Estimates, from a fitted model

# ML-estimated band gap [electron volts]
Li$_2$NiSn$_3$Te$_8$ | 0.29
YVCd2O6 | 3.09
Zr$_{0.1}$Ca$_{0.9}$Sb$_2$O$_4$ | 3.12
Hg$_{1.6}$Cd$_{0.4}$Zn$_{0.2}$B$_2$S$_{5.2}$ | 2.49
Ag$_3$GaSe$_3$ | 1.32
Sb$_3$Pb$_2$O$_9$ | 3.20
NaLa(PS$_3$)$_2$ | 3.22
C$_{12}$Se$_4$H$_8$Cl$_2$N$_2$O$_2$ | 2.12